Within ML-r²SCAN, In5Co3 (No. 87) is found to have a bulk modulus of 83 GPa. Within ML-r²SCAN, Ca2ZnMo4C8 (P2/c) is found to have a bulk modulus of 161 GPa.